Machine-learning estimates, not calculations

alpha-Al2O3 (R-3c), P-on-O substitution directly beside Ge substituting for Al by surrogate HSE06 → binding energy at E_F = the conduction band's bottom -0.04 eV